1. WYN3 (P21/m, No. 11), H(i): ML-hybrid DFT (HSE06) (remark: further charges may be stable) E(+/0) - E_VBM 2.3 eV
2. Hg4Tm3Dy (Im-3m, No. 229): ML-DFT (r2SCAN) heat of formation -0.5 eV atom⁻¹